Rough figures, taken from calculations and perturbed at random

At the approximate r2SCAN level, manganese migration by the interstitial mechanism in Si (Fd-3m) (diamond-cubic, charge +1, unpaired electrons: 4) shows an energy barrier for diffusion (excluding formation) (in all three dimensions) of 0.79 eV. At the approximate r2SCAN level, La on interstitial sites with charge +3 in α-Al2O3 (remark: r2SCAN's barrier changed by -0.49 eV from the smaller supercell to the larger, so it may not be converged in the cell's size; In r2SCAN a form with the displaced host atom further from the guest, or the host further rearranged, lies up to 0.6 eV below the lowest compact form) shows a migration enthalpy (in all three dimensions) of 3.9 eV. According to approximate r2SCAN, migration of interstitial cobalt in LaAlO3 (R-3c) (rhombohedral, charge 0, unpaired electrons: 1) has a hopping barrier for long-range diffusion (in all three dimensions) of 1.63 eV. At the approximate r2SCAN level, interstitial As atoms with charge +5 in BN (zinc-blende) (remark: In r2SCAN a form with the displaced host atom further from the guest, or the host further rearranged, lies up to 1.0 eV below the lowest compact form) shows a rate-limiting migration barrier (in all three dimensions) of 7.15 eV. According to approximate HSE06, migration of interstitial Co in GaAs (F-43m) (zinc-blende, charge +1, unpaired electrons: 2) (remark: The search reached its limit of time before it had tried every likely hop, so a lower path is likelier than usual) has a hopping barrier for long-range diffusion (in all three dimensions) of 0.46 eV. At the approximate r2SCAN level, the -4 state of Zn_Ga with a neighbouring V_Ga in wurtzite GaN (remark: The guest and the vacancy have formal charges of one sign, so they may repel, and be kept together only by the definition) shows a migration barrier (within the (0 0 1) plane) of 2.72 eV. At the approximate r2SCAN level, the -1 state of the interstitial F atom in zinc-blende ZnTe shows a migration barrier (in all three dimensions) of 0.74 eV.